Output of a DFT surrogate (not simulated directly):

We ran ML-r²SCAN+rVV10 on the (001) surface of CaY$_{2}$Po$_{4}$ in P2/m and found that its γ$_{surf}$ is 0.50 J/m2.
When the (211) surface of LiGe in P4/mmm is calculated with ML-r²SCAN, the γ$_{surf}$ is 0.56 J/m2.
We ran ML-r²SCAN on the (110) surface of Hf2Fe2Co2RuPt in I4mm and found that its γ$_{surf}$ is 2.18 J/m2.
We ran ML-r²SCAN on the (10$\bar{1}$0) surface of YZrWIr$_{3}$ in P6$_{3}$mc and found that its γ$_{surf}$ is 2.27 J/m2.
We ran ML-r²SCAN+rVV10 on the (110) surface of Pt$_{3}$TlAs in P4/nmm and found that its γ$_{surf}$ is 1.08 J/m2.
We ran ML-r²SCAN on the (02$\bar{2}$1) surface of Ra$_{6}$ZnIr(BO$_{3}$)$_{6}$ in R$\bar{3}$ and found that its γ$_{surf}$ is 0.72 J/m2.
When the (11$\bar{1}$) surface of K$_{2}$PrSbS$_{4}$ in P2/c is calculated with ML-r²SCAN+rVV10, the γ$_{surf}$ is 0.40 J/m2.
When the (100) surface of ScNi$_{4}$Sb$_{2}$ in P4$_{2}$/mnm is calculated with ML-r²SCAN, the γ$_{surf}$ is 1.31 J/m2.